Estimates, from a fitted model

Columns: ML-estimated lattice thermal conductivity [W/(m K)]; ML-estimated Debye θ [kelvin]; ML-estimated thermal conductivity [W/mK]; ML-estimated enthalpy of formation ΔH_f [eV/at.]
Rb3InBi2 0.46 115 0.65 -0.45
TiSeO 3.8 298 4.20 -2.18
CeNi3.92Pd0.08Sb12 2.0 261 6.7 -0.32
Ba2LaInTe5 0.62 168 0.56 -1.51
VCoAs 7.1 428 5.8 -0.46
Ce0.91Fe4Sb10.773O1.197 1.6 291 1.56 -0.37
Mo6Br2Se11 6.2 215 6.0 -0.74
EuHf2Sb2 3.7 191 7.0 -0.84